formula, space group, theory, magnetisation [T]
monoclinic IrCrC, P2_1/m, ML-r²SCAN, 0.002
orthorhombic Rh9MnNb2, Cmc2_1, ML-r²SCAN, 0.029